ML-r2SCAN+rVV10 predicts that the (1 1 0) surface of ZnLiTe (space group F-43m) has a surface energy per unit area of 0.4 J/m^2.